Output of a DFT surrogate for materials that may not exist.

ZnCrIrO6 [P42nm] by ML-r²SCAN -> predicted energy gap 0.00 eV
Ca4Pt3Bi8 [P-4m2] by ML-r2SCAN+rVV10 -> predicted energy gap 0.00 eV
SrSi6Ag2Te5 [C2] by ML-r²SCAN -> predicted energy gap 0.51 eV
IrOBr3 [P42/mnm] by ML-r2SCAN+rVV10 -> predicted energy gap 0.03 eV
ScNi6B4 [I-42m] by ML-r²SCAN -> predicted energy gap 0.00 eV
Er2PdTe [C2/m] by ML-r²SCAN (remark: 4f levels left out) -> predicted energy gap 0.00 eV
Co2Pt3Sc [Cmmm] by ML-r²SCAN -> predicted energy gap 0.00 eV
TaS3 (tantalum trisulphide) [P21/m] by ML-r2SCAN+rVV10 -> predicted energy gap 0.00 eV